Machine-learning estimates, not calculations

[ML-estimated HSE06] diamond cubic Si (Fd-3m), As_Si substitution next to Mg replacing a Si atom (remark: shallow levels aren't counted): position of the 0/-1 level above the VBM = 0.33 eV
[ML-estimated HSE06] alpha-quartz SiO2 (P3221), nearest-neighbour pair of a single S atom replacing O and the Sb_Si substitutional defect (remark: shallow levels aren't counted): +3/+1 thermodynamic level (from VBM) = 0.06 eV